Surrogate-model predictions

B2 TbZn(110)/hexagonal LaGa2(10-11) interface by ML-estimated r2SCAN+rVV10 -> W_sep 2 J m-2
orthorhombic Nb2C(100)/rhombohedral SmSI(0001) interface by ML-estimated r2SCAN+rVV10 (remark: this method failed a lab check: work of separation) -> W_sep 1.02 J m-2
cubic BaMoO3(100)/cubic Yb(100) interface by ML-estimated r2SCAN+rVV10 -> W_sep 2.16 J m-2
Cu(001) on OsO2(101) (rutile structure) by ML-estimated r2SCAN+rVV10 (remark: this method has passed no lab check, and failed one on pairs that react) -> W_sep 1.99 J m-2